Surrogate-model predictions

With ML-r²SCAN, we obtain for interstitial vanadium diffusion in hexagonal SiC in P6$_3$mc (4H, charge state -1) a migration barrier of 2.78 eV.